Properties predicted by machine learning for real and hypothetical materials.

Calculations on SiO2/HfO2 (amorphous, oxide dipole layer with Nb/In = 75/25) with ML-r2SCAN meta-GGA (remark: a learned potential made the glass; this method failed a lab check; the HfO2 is largely crystalline) yield a threshold voltage shift of -0.18 V.